Output of a DFT surrogate for possibly hypothetical materials.

[ML-r²SCAN] Y2In3Al (Cmmm): vt = 2.47 km/s
[ML-r²SCAN] Mg₂Ti₂Co₉Ge₈ (P4mm, #99): vt = 3.14 km/s
[ML-r²SCAN] ScPtIn₅ (P4/mmm, #123): vt = 1.65 km/s
[ML-r²SCAN] CaYZn₁₀ (Pmmm, #47): vt = 2.79 km/s
[ML-r²SCAN] La₃Cu₂Ga₉ (Immm, #71): vt = 2.60 km/s
[ML-r²SCAN] La₃NiAg₂ (P4/mmm, #123): vt = 1.40 km/s
[ML-r²SCAN] CeZr₂Al₄C₆ (R3̄m, #166): vt = 5.12 km/s
[ML-r²SCAN] NiRh₄Zn₂ (R3̄m, #166): vt = 2.82 km/s
[ML-r²SCAN+rVV10] Y₄Sb₂PV (P2/m, #10): vt = 2.85 km/s
[ML-r²SCAN+rVV10] Ni₂PdTe₆ (P3̄1m, #162): vt = 1.87 km/s
[ML-r²SCAN] ScAlVGe (Amm2, #38): vt = 3.73 km/s
[ML-r²SCAN] Y3Rh2Ge4 (C2/m): vt = 2.71 km/s